# Predictions of a model fitted to DFT for known or invented materials

Crystal  Functional  Remark  Elastic modulus [GPa]
amorphous In41Sn23Zn19Al17 oxide  ML-r2SCAN+rVV10  a learned potential made the glass  115